ML estimates for possibly hypothetical materials

ML-DFT-PBEsol run on orthorhombic NbCoSi (No. 62), v_Nb×, Nb-rich conditions finished: defect formation energy = 4.10 eV
ML-DFT-HSE06 run on Sr11Te3PtO21 (C2/m) finished: electronic permittivity = 3.52
ML-DFT-r2SCAN run on Ni(Ta) alloy at 800 K finished: free energy of segregation to grain boundaries = -0.50 eV
ML-DFT-r2SCAN run on (100) monoclinic Zn2Sn2As3P surface (No. 5), from the bulk band edges finished: ionization energy = 5.10 eV
ML-DFT-r2SCAN run on monoclinic Pa(OH)5·H2O (No. 8) finished: electronic permittivity = 2.89
ML-DFT-r2SCAN run on crystalline Hf3Nb on amorphous Al2O3 (remark: a learned potential made the glass; this method failed a lab check) finished: effective work function = 3.65 eV
an ML model of a dielectric-dependent hybrid + SOC run on LaScO3/KTaO3 heterojunction grown on SrHf0.5Sn0.5O3(001) (remark: this method failed a lab check) finished: hole barrier from the first layer into the second = -0.10 eV
ML-r2SCAN+rVV10 with HSE06 band edges run on Nb (110) bonded to X2 oxyorthosilicate-type Y2SiO5 (001) finished: electron barrier = 2.40 eV
ML-DFT-r2SCAN run on triclinic Ag2Mo2O7 (No. 2), v_Mo×, Mo-rich conditions finished: defect formation energy = 10.78 eV
ML-DFT-r2SCAN run on monoclinic Au2InAl2 (No. 12) finished: plasma frequency = 6.36 eV
ML-r2SCAN+rVV10 run on amorphous Si57Ni43 oxynitride with 37% N (remark: a learned potential made the glass) finished: density = 3.47 g/cm³
ML-r2SCAN+rVV10 with HSE06 band edges run on Pm-3m KMgF3(100) on R-3m KSmS2(10-14) (remark: 4f levels left out) finished: valence offset (film less substrate) = -4.44 eV